Rough figures, taken from calculations and perturbed at random

Within approximate HSE06, the Al$_{\mathrm{Si}}$-H$_{\mathrm{i}}$ associate in zinc blende silicon carbide is found to have a binding energy for Al$_{\mathrm{Si}}^{1-}$ + H$_{\mathrm{i}}^{1+}$ → (Al$_{\mathrm{Si}}$-H$_{\mathrm{i}}$)$^{0}$ (positive = bound) of 1.57 eV.